Estimates for ideal, clean interfaces

Q: What does ML-predicted r2SCAN+rVV10 give for Ce(001) bonded to Nb2C(01−12) (anti-CdI2 structure) (remark: this method has passed no lab check, and failed one on pairs that react)?
A: The interfacial work of separation is 3.05 J m-2.

Task: estimate the ML-predicted r2SCAN+rVV10 result for Fm-3m Ca(111) on top of I41/amd Sn(101).
Answer: interfacial work of separation 1.78 J m-2

Task: estimate the ML-predicted r2SCAN+rVV10 result for Fd-3m ScNi2(110) on top of P4/mcc NbTe4(100).
Answer: interfacial work of separation 2.21 J m-2

Q: What does ML-predicted r2SCAN+rVV10 give for P-3m1 MgO2H2(0001) on top of Fdd2 PtF4(100)?
A: The interfacial work of separation is 1.04 J m-2.

Task: estimate the ML-predicted r2SCAN+rVV10 result for Pm-3n Mo3Ge(100) on top of I4/m Ti5Se4(110).
Answer: interfacial work of separation 1.98 J m-2

Task: estimate the ML-predicted r2SCAN+rVV10 result for P-6m2 WC(10-10) on top of F-43m InP(111)A (remark: this method failed a lab check: work of separation).
Answer: interfacial work of separation 1.98 J m-2

Q: What does ML-predicted r2SCAN+rVV10 give for Pm-3m Ba3SnO(110) on P4/mmm CoPt(101)?
A: The interfacial work of separation is 1.42 J m-2.

Q: What does ML-predicted r2SCAN+rVV10 give for Pm-3m SmRh(100) on top of I4/mmm TaNi2(001)?
A: The interfacial work of separation is 4.26 J m-2.

Q: What does ML-predicted r2SCAN+rVV10 give for Fm-3m ZrN(100) on top of P-6m2 TaN(10-10)?
A: The interfacial work of separation is 2.2 J m-2.

Q: What does ML-predicted r2SCAN+rVV10 give for R-3m RbSmO2(0001) on Pnnm InS(101)?
A: The interfacial work of separation is 0.44 J m-2.

Q: What does ML-predicted r2SCAN+rVV10 give for P63/mcm Ti5Si3(10-10) on top of P2/c Lu2WO6(001) (remark: this method failed a lab check: work of separation)?
A: The interfacial work of separation is 3.54 J m-2.

Task: estimate the ML-predicted r2SCAN+rVV10 result for Fm-3m Rh2P(111) on R-3 YI3(0001) (remark: this method failed a lab check: work of separation).
Answer: interfacial work of separation 0.48 J m-2

Task: estimate the ML-predicted r2SCAN+rVV10 result for I4/mmm TiGa3(112) on top of P4/nmm PbBrF(001) (remark: this method failed a lab check: work of separation).
Answer: interfacial work of separation 0.34 J m-2

Task: estimate the ML-predicted r2SCAN+rVV10 result for P63/mmc Ti2AlC(0001) on top of I4/mcm Pt3Ge(211).
Answer: interfacial work of separation 5.26 J m-2

Q: What does ML-predicted r2SCAN+rVV10 give for P63/mmc Zn(0001) on Cmcm BaPd(010)?
A: The interfacial work of separation is 1.25 J m-2.

Task: estimate the ML-predicted r2SCAN+rVV10 result for Pnma SrRuO3(010) on top of P-4m2 Si3Ge(210) [diamond structure (310)] (remark: this method failed a lab check: work of separation).
Answer: interfacial work of separation 2.59 J m-2